These calculated values have been blurred a little, so none is exact.

[approximate r²SCAN] The three-dimensional diffusion barrier (upper limit) for C_i migration in hcp Co is 1.58 eV.
The approximate r2SCAN with HSE06 band edges data give the n-type Schottky barrier for WC on 4H-SiC(0001) (remark: this method failed its lab check) as 1.7 eV.
If approximate HSE is used for an Al atom occupying a Zn lattice site complexed with a Ga antisite on the Zn site in InGaZnO4 (P2/m, no. 10, alloy in an ordered configuration), the resulting pair binding energy (neutral defects, isolated defects minus complex) is about -0.6 eV.
Method: approximate HSE06 + SOC; property: ΔEc (Zn0.5Mg0.5Te relative to Hg0.4375Zn0.5625Te); structure: Hg0.4375Zn0.5625Te/Zn0.5Mg0.5Te on MgSe0.375Te0.625(001); value: 0.77 eV.
Based on approximate HSE, the pair binding energy (n-type limit, EF = Ec, isolated defects minus complex) for a C atom occupying a Ga lattice site complexed with a Zn atom occupying a Ga lattice site in hexagonal GaN is estimated at about 0.32 eV.
Method: approximate r2SCAN with HSE06 band edges; property: p-type Schottky barrier; structure: the Si(111)–Nb3Pt interface (remark: this method failed its lab check); value: 0.39 eV.
For B for Si in plane 2 (site 2, with 4 Si as neighbours) at a contact of amorphous Ni0.50Si0.50 on Si, sample 3, the approximate r2SCAN (VASP, relaxed, k points: 4) ΦBn shift is 0.2 eV.
For F on O's site next to interstitial N in monoclinic HfO2 (P21/c) (remark: F_O–N_i(-2) can rearrange into a lower defect; F_O–N_i can rearrange into a lower defect; at or just beyond a band edge in HSE06), the (2-/4-) defect level above the top of the valence band expected from approximate r²SCAN is about 5.22 eV.
What does approximate r²SCAN give for the Em in the (0 0 1) plane of K migration by the interstitial mechanism in Al2O3 (R-3c, corundum, charge +1)? about 2.82 eV.
The table lists the approximate HSE06 + SOC ΔEc (GaAs relative to In0.0625Al0.375Ga0.5625As) for the In0.0625Al0.375Ga0.5625As/GaAs heterojunction grown on GaAs(001) as about 0.1 eV.
This section concerns PbTiO3/Ba0.5Sr0.5TiO3 on NdGaO3(001) (remark: this method failed a lab check: barrier for electrons), whose ΔEc (Ba0.5Sr0.5TiO3 relative to PbTiO3) in approximate dielectric-dependent hybrid + SOC is about 0.18 eV.
Note on the Si0.5Ge0.5/Si(001) interface (remark: the alloy is an ordered stand-in): ΔEc (Si0.5Ge0.5 relative to Si) with approximate r²SCAN is about 0.2 eV.
The predicted ΦBn shift for a-Ti0.50(Si,Ge)0.50/Si0.5Ge0.5 contact sample 14 with interstitial As in the film (site 1, neighbors: 1 Ti, 3 Ge, 4 Si), using approximate r2SCAN (Ansatz, on VASP's structure), is 0.13 eV.
For the metastable (3+/2+) defect level above the top of the valence band for a N atom occupying an O lattice site complexed with a Sn atom occupying a Hf lattice site in monoclinic HfO2 (P2_1/c, no. 14), the approximate r²SCAN value is about 0.30 eV.
Next is a C antisite on the Si site complexed with a Mg atom occupying a Si lattice site in 4H-SiC, where approximate HSE puts the pair binding energy (neutral defects, isolated defects minus complex) at about -0.1 eV.
